# Output of a DFT surrogate (not first-principles results)

We ran ML-r²SCAN+rVV10 on the (010) surface plane of Ca5Sb2S2 (space group No. 46) and found that its γ_surf is 0.70 J m⁻². When amorphous Al27.6Y6.8La5.6O60 is calculated with ML-DFT (r2SCAN) (remark: a learned potential made the glass), the static dielectric constant ε0 is 12.6. When amorphous Zr57Hf43 oxynitride with 55% N is calculated with ML-r²SCAN+rVV10 (remark: a learned potential made the glass), the formation energy relative to the pure elements is -2.56 eV/atom. When the HgS2 (0001) [P-3m1]/Ag3PS4 (100) interface is calculated with ML-r²SCAN+rVV10 with HSE06 band edges (remark: this method failed a lab check), the Schottky barrier height for electrons is 1.44 eV. When InGaTe2 (space group No. 122) is calculated with ML-r²SCAN+rVV10, the effective hole mass is 0.36 m_e. When ScAu on AlGaAs2(001) is calculated with ML-r²SCAN with HSE06 band edges (remark: this method failed a lab check), the Schottky barrier height for electrons is 0.63 eV. When AuSn on ZnO(000-1) is calculated with ML-DFT (r2SCAN), the interface energy E_int is 0.91 J m⁻². We ran ML-r²SCAN+rVV10 on RbCuPaSe3 (space group No. 63) and found that its heat of formation is -1.36 eV/atom. When amorphous molybdenum-boron-hydrogen (19 at.% Mo, 60 at.% B and 21 at.% H, 1.928 g/cm3) is calculated with ML-r²SCAN+rVV10 (remark: a learned potential made the glass), the modulus of elasticity in tension is 194 GPa. When BL TaTe2 is calculated with ML-r²SCAN+rVV10 (remark: this method failed a lab check), the work of adhesion (Wad) is 0.413 J m⁻². We ran ML-r²SCAN+D3 on amorphous arsenic-tellurium-sulfur (41 at.% As, 26 at.% Te and 33 at.% S) (remark: a learned potential made the glass) and found that its predicted energy gap excluding band tails is 1.41 eV. When Pb15MnS48 (space group No. 1) is calculated with ML-r²SCAN+rVV10, the bulk modulus K is 20.6 GPa.